Estimated by a model fitted to DFT

ML-r²SCAN+rVV10 predicts that Cmcm ZrSi2(001) on P4/mmm Sr2Nb5O9(001) has an ideal work of separation (W_sep) of 1.28 J m-2. ML-r²SCAN+rVV10 gives CoSn(202̄1) (P6/mmm) grown on Ta₂Ni(101) (I4/mcm) an ideal work of separation (W_sep) of 4.16 J m-2. ML-r²SCAN+rVV10 predicts that TaNi₂(110) (I4/mmm) grown on CaAg(010) (Cmcm) has an ideal work of separation (W_sep) of 2.38 J m-2. ML-r²SCAN+rVV10 gives Ni₂B(211) (I4/mcm) grown on TiO₂(110) (P4₂/mnm) (remark: this method failed a lab check: work of separation) an ideal work of separation (W_sep) of 1.2 J m-2. ML-r²SCAN+rVV10 gives I41/amd Mo2N(001) on P4/nmm NdOBr(001) (remark: this method failed a lab check: work of separation) an ideal work of separation (W_sep) of 0.64 J m-2. ML-r²SCAN+rVV10 gives Fe₃Si(111) (Fm3̄m) grown on Bi(0001) (R3̄m) an ideal work of separation (W_sep) of 1.52 J m-2. ML-r²SCAN+rVV10 gives Ba₂ZnBi₂(110) (Ibam) grown on RbHoS₂(0001) (R3̄m) an ideal work of separation (W_sep) of 0.66 J m-2. ML-r²SCAN+rVV10 gives BN(0001) (P6₃/mmc) grown on FeSi(110) (P2₁3) an ideal work of separation (W_sep) of 0.37 J m-2.